{"formula": "magnesium chromate", "sg": "Cm", "xc": "ML-r²SCAN", "F_vib(50 K) [meV per atom]": 79.2}
{"formula": "Na2Mg3Ta15S30", "sg": "Cm", "xc": "ML-r2SCAN+rVV10", "F_vib(50 K) [meV per atom]": 43.6}
{"formula": "Sr2La2O5", "sg": "Pnma", "xc": "ML-r²SCAN", "F_vib(50 K) [meV per atom]": 42.6}
{"formula": "Mg₄Ta₄Si₇", "sg": "R3m", "xc": "ML-r²SCAN", "F_vib(50 K) [meV per atom]": 44.8}
{"formula": "Ca₂GeSe₄", "sg": "P2₁", "xc": "ML-r²SCAN", "F_vib(50 K) [meV per atom]": 26.3}
{"formula": "C₁₀H₁₂Nd₂O₁₄", "sg": "P1̄", "xc": "ML-r²SCAN", "F_vib(50 K) [meV per atom]": 179.2}
{"formula": "La3Ni4Zn4", "sg": "Immm", "xc": "ML-r²SCAN", "F_vib(50 K) [meV per atom]": 21.3}
{"formula": "AlGa₂Ru", "sg": "P4₂/mnm", "xc": "ML-r²SCAN", "F_vib(50 K) [meV per atom]": 36.5}